Surrogate-model predictions

Compound	Method	Ideal work of separation (W$_{sep}$) [J/m²]
film of orthorhombic InS (010) on hexagonal MgTe (10-10)	estimated r²SCAN+rVV10	0.6
film of hexagonal BN (0001) on half-Heusler HoNiSb (110)	estimated r²SCAN+rVV10	0.4